# ML estimates for known or invented materials (not calculations)

SrZrO3/K0.5Na0.5Ta0.5Nb0.5O3 on KTaO3(001); an ML model of a dielectric-dependent hybrid+SOC (remark: this method failed a lab check); barrier height for electrons going from SrZrO$_3$ to K$_{0.5}$Na$_{0.5}$Ta$_{0.5}$Nb$_{0.5}$O$_3$ -2.15 eV